Output of a DFT surrogate for possibly hypothetical materials

Calculations on La4Rh3 on AlGaN2(10-10) with ML-r²SCAN with HSE06 band edges (remark: this method failed a lab check) yield an electron barrier of 1.9 eV.